Predictions of a model fitted to DFT for possibly hypothetical materials (not first-principles results).

KRbLi₂V₄O₁₂ [P1̄] by ML-r²SCAN+U, with HSE06's ε∞ → ε_s 7.8
K₄Be₃O₅ [C2/c] by ML-r²SCAN → ε_s 7.7
AlWO₃ [P2₁/m] by ML-r²SCAN+U and HSE06 → ε_s 8.4
Sr3BeCd3O7 [P-1] by ML-r²SCAN → ε_s 13.7